compound	symmetry	method	μ_0M [T]
CrTaS4	No. 187	ML-r2SCAN+rVV10	0.067
Ni3Rh4Ge	No. 139	ML-DFT (r2SCAN)	0.496
Hg2Mo8O15	No. 15	ML-DFT (r2SCAN)	0.004
Mn3Pt12In	No. 123	ML-DFT (r2SCAN)	0.668